# Properties predicted by machine learning for real and hypothetical materials (not calculations)

At the ML-r2SCAN+rVV10 level, Mn7NbZn28Se8S30 in R-3m shows an effective mass of electrons in the (001) plane of 2.41 mₑ. According to ML-r2SCAN+rVV10 shifted to the HSE06 gap, BaH2F4 in Fddd has an Abbe number of 108. According to ML-r2SCAN shifted to the HSE06 gap, LuAg5F8 in R-3m has an ordinary index n_o at 589 nm (E ⊥ c) of 1.74. At the ML-r²SCAN level, ZnIr3 in Imm2 shows a Q_LSP (−ε′/ε″) at 633 nm of 0.13. According to ML-r2SCAN+rVV10 shifted to the HSE06 gap, Hf2Cs3P5S18 in P-1 has a direct contribution to the absorption coefficient at 589 nm of 0.0 per μm. According to ML-r2SCAN+rVV10, Zr2TiCo12Ge4As8 in P2/m has an energy of the lowest non-ferromagnetic order relative to the ferromagnetic state of -2 meV per magnetic atom. At the ML-HSE06 with spin–orbit coupling level, the interface of InP with Al0.375Ga0.625As0.1875Sb0.8125 grown on InP(001) shows a predicted energy gap of Al0.375Ga0.625As0.1875Sb0.8125 of 1.06 eV. At the ML-r2SCAN+rVV10 level, TmMg(100) (Pm-3m) on top of LaMg3(110) (Fm-3m), lattice match 2 shows a contact potential difference (CPD) of -0.47 eV. According to ML-r2SCAN+rVV10 with HSE06 band edges, S on Sb's site in CdGaSbS in R3m (in the growth that favours it most) (remark: further charges may be stable) has a ΔE_f(q = +1) with the Fermi energy at the VBM of 0.23 eV. At the ML-HSE06 level, the (001) ZrNd2Se5 surface in Pnma (from the bulk band edges) (remark: 4f levels left out) shows an EA of 4.35 eV. According to ML-r2SCAN+rVV10 with HSE06 band edges, Sr3BiN(110) (Pm-3m) grown on GaSb(110) (F-43m) has a conduction band offset (Sr3BiN relative to GaSb) of 0.29 eV. At the ML-r²SCAN level, Pt6Co8Sr2NaSi2 in R3m shows a μ_0M_s of 0.519 T. At the ML-r2SCAN shifted to the HSE06 gap with spin–orbit coupling level, BiAg5Te3Se in I-42d shows a direct-transition absorption onset at α = 10 × 10⁴ cm⁻¹ of 1.27 eV. According to ML-r2SCAN+U, Li6V2Fe5P12O44 in Pc has a modulus of elasticity of 121 GPa. At the ML-r²SCAN level, Ga2Pd2Y in P1 shows a R at the reflectance dip of 41.5 %. According to ML-r²SCAN, Al2Y2Sb2O9 in Pbam has a phonon free energy at 600 K of -39 meV/atom. At the ML-r2SCAN+rVV10 level, MnMg4Te4Se in I-4 shows a CB1–CB2 separation within the CBM spin channel of 0.04 eV. At the ML-r2SCAN shifted to the HSE06 gap level, Be3Zn2Si8Hg3P16 in I-4 shows a static electronic birefringence of 0.0245. According to ML-r²SCAN, HoNi2Ge in Pnma has an imaginary dielectric function ε_2 (interband only) at 0.5 eV of 51. According to ML-r²SCAN, Au7Sn3Ga in C2/m has an imaginary dielectric function ε_2 (interband only) at 0.75 eV of 83. At the ML-r²SCAN level, CaOs2O6 in P-31m shows a CB1–CB2 separation within the CBM spin channel of 0.03 eV. According to ML-r2SCAN+U, Ti7Br16 in P21/c has an electron effective mass m_n* (density of states) of 11.7 mₑ. According to ML-r²SCAN, Ru6FeGaLa2Cl2 in P2/m has a calculated density of 8.03 g/cm³. According to ML-r²SCAN, BiAl5Se4 in Immm has a DOS(E_F) of 0.275 per eV per atom.